Estimates for ideal, clean interfaces

P63/mmc Zr (0001) on a P21/c MoO2 (010) substrate was studied in ML-estimated r2SCAN+rVV10, where its ideal work of separation (W_sep) equals 4.01 J/m2. Within ML-estimated r2SCAN+rVV10, R-3m SrZrN2 (10-14) on a Fd-3m Ge (110) substrate is found to have an ideal work of separation (W_sep) of 1.12 J/m2. Within ML-estimated r2SCAN+rVV10, P63/mcm Hf5Ge3 (0001) on a P63/mmc SrAgP (10-10) substrate (remark: this method failed a lab check: work of separation) is found to have an ideal work of separation (W_sep) of 1.79 J/m2. Fm-3m Co (110) on a Fm-3m TiN (100) substrate was studied in ML-estimated r2SCAN+rVV10, where its ideal work of separation (W_sep) equals 2.66 J/m2. I4/mcm Mo5Ge3 (101) on a Cmc21 Zn2PN3 (100) substrate was studied in ML-estimated r2SCAN+rVV10 (remark: this method failed a lab check: work of separation), where its ideal work of separation (W_sep) equals 2.06 J/m2. P63/mmc Ti3SiC2 (0001) on a Pnma Ru2Si (001) substrate was studied in ML-estimated r2SCAN+rVV10, where its ideal work of separation (W_sep) equals 5.01 J/m2. the interface between Na (110) and Sc-ended ScB2 (0001) (aluminium diboride type) was studied in ML-estimated r2SCAN+rVV10 (remark: this method has passed no lab check, and failed one on pairs that react), where its separation work equals 1.09 J/m2. Within ML-estimated r2SCAN+rVV10, Pmmn CuTe (001) on a P-31m Li2ZrF6 (10-11) substrate (remark: this method failed a lab check: work of separation) is found to have an ideal work of separation (W_sep) of 0.16 J/m2. P63/mmc Tc (10-10) on a Fddd TiSi2 (010) substrate was studied in ML-estimated r2SCAN+rVV10, where its ideal work of separation (W_sep) equals 4.25 J/m2. Fm-3m Ag (110) on a Pna21 ZnSiN2 (010) substrate was studied in ML-estimated r2SCAN+rVV10 (remark: this method failed a lab check: work of separation), where its ideal work of separation (W_sep) equals 1.1 J/m2. Within ML-estimated r2SCAN+rVV10, P42/mnm IrO2 (110) on a Fm-3m NbC (100) substrate is found to have an ideal work of separation (W_sep) of 2.55 J/m2. Within ML-estimated r2SCAN+rVV10, Fm-3m Au (111) on a R-3m NaHoS2 (10-14) substrate (remark: this method failed a lab check: work of separation) is found to have an ideal work of separation (W_sep) of 0.87 J/m2.